Estimated by a model fitted to DFT

{"formula": "4H-SiC", "sg": "P63mc", "case": "vanadium (V, which isn't a vacancy) on Si's site next to interstitial K", "xc": "surrogate hybrid DFT (HSE06)", "remark": "shallow levels aren't counted", "double donor level (+2/+1) above Ev [eV]": 0.66}
{"formula": "orthorhombic disilicon dinitride oxide", "case": "V_N-mediated Se_N diffusion, q = 0", "xc": "surrogate DFT (r2SCAN)", "migration barrier [eV]": 4.6}
{"formula": "α-germanium", "case": "Cu_Ge–S_Ge pair", "xc": "ML-estimated hybrid DFT (HSE06)", "complex binding energy (isolated defects minus complex) for Cu_Ge (q = -1) + S_Ge (q = 0) → (Cu_Ge-S_Ge) (q = -1) [eV]": 1.89}
{"formula": "ordered Hf0.5Zr0.5O2", "sg": "Pc", "case": "S_O–Na_i pair, modeled as an ordered alloy", "xc": "ML-estimated hybrid DFT (HSE06)", "complex binding energy (isolated defects minus complex) for S_O (q = +2) + Na_i (q = +1) → (S_O-Na_i) (q = +3) [eV]": -0.12}